Values estimated by a neural network for possibly hypothetical materials.

When the MgTe0.5625S0.4375/Cd0.8125Mg0.1875S0.4375Se0.5625 heterojunction, (110) orientation, at the in-plane lattice constant of InP is calculated with ML-HSE06 with spin–orbit coupling (remark: this method failed a lab check), the CBO (Cd0.8125Mg0.1875S0.4375Se0.5625 − MgS0.4375Te0.5625) is -1.22 eV.
We ran ML-r2SCAN on the (100) face of NiO4PRb (space group P21) (from the bulk band edges) and found that its VBM depth below vacuum is 5.18 eV.